ML estimates for possibly hypothetical materials:

Calculations on Mg15Al6In35Ga4 (P42/mmc, no. 131) with ML-DFT-r2SCAN yield a reflectivity for light of wavelength 450 nm of 85.0 %.

With ML-DFT-r2SCAN, we obtain for Ba2Pt4GaSn3 (P-4m2) a reflectivity for light of wavelength 450 nm of 47.2 %.

Calculations on Ce2Rh7B3 (P6/mmm) with ML-DFT-r2SCAN yield a reflectivity for light of wavelength 450 nm of 53.8 %.

With ML-DFT-r2SCAN, we obtain for YPd4Sn8 (I4/mmm, no. 139) a reflectivity for light of wavelength 450 nm of 60.9 %.